Calculated results with some random noise added

approximate HSE06 gives a complex of C in place of one N atom and a Si atom occupying a Ga site in α-GaN a position of the +1/0 level above the VBM of -0.13 eV.